Every entry in this file is a machine-learned estimate of what the listed functional would return, not a calculated or measured result. Some random noise has been added.

Note that the estimated HSE06 binding energy (> 0 is attractive) for neutral defects for the Al–C complex (Al_Ge–C_i) in diamond-cubic Ge is about 1.1 eV.
The estimated HSE06 prediction for the E_bind for neutral defects (> 0 is attractive) of the La_Ga–O_i center in zinc-blende gallium monophosphide is about 1.19 eV.
The estimated HSE06 number for the pairing energy (neutral pair from neutral constituents, positive if bound) of the hydrogen–platinum complex ($\mathrm{H_{P}}$–$\mathrm{Pt_{i}}$) in GaP is 3.4 eV.
Question: For Cl on Ge's site next to Ga on Ge's site in diamond-cubic Ge (Fd-3m), what is the E_bind (energy released on pairing) for neutral pair from neutral constituents in estimated HSE06? Answer: 1.15 eV.
